Properties predicted by machine learning for possibly hypothetical materials (not first-principles results)

formula & space group & functional & remark & result \\
\hline
a-Si$_{0.74}$P$_{0.26}$O$_{0.96}$N$_{0.78}$ & - & ML-r2SCAN+rVV10 & a learned potential made the glass & Young's modulus (Y) 137 GPa \\
a-MgO-SiO$_2$-La$_2$O$_3$ (molar ratio 77.9:16.8:5.3) & - & ML-r2SCAN+rVV10 & a learned potential made the glass & mass density 3.47 g/cm^3 \\
C11H12F2I2OS & P-1 & ML-r2SCAN+rVV10 & - & effective mass of a hole (m*$_h$) 6.3 m₀ \\
Ag7Au8As & I4/mmm & ML-r2SCAN & - & bulk modulus K 124 GPa \\
HfMgN$_2$ & Pnma, No. 62 & ML-r2SCAN and HSE06 & - & clamped-ion dielectric permittivity ε(∞) 5.60 \\
a-S$_{51}$Ge$_{39}$Se$_{10}$ & - & an ML model of a learned potential & - & mass density 3.25 g/cm^3 \\
Ti$_7$Sc$_6$N$_{12}$ & R$\bar{3}$, No. 148 & ML-r2SCAN & - & predicted band-gap energy 0.00 eV \\
TaGe$_2$ on SiGe(001) & - & ML-r2SCAN with HSE06 band edges & this method failed a lab check & n-SBH 0.69 eV \\